# Surrogate-model predictions for known or invented materials

[ML-DD-RSH-CAM] PbO (P4/nmm), C on O's site (remark: further charges may be stable): transition level ε(+/0) measured from the VBM = 1.3 eV
[ML-DFT-HSE06] Zn4SiS6 (Cc), S on Zn's site (remark: further charges may be stable): transition level ε(+/0) measured from the VBM = 0.7 eV
[ML-DFT-HSE06] Al3MoO6 (Ia-3), Al vacancy (remark: further charges may be stable): transition level ε(+/0) measured from the VBM = 0.7 eV
[ML-r2SCAN+rVV10 with HSE06 band edges] AlCuHg2Se4 (I-4), Al-site Si (remark: further charges may be stable): transition level ε(+/0) measured from the VBM = 0.8 eV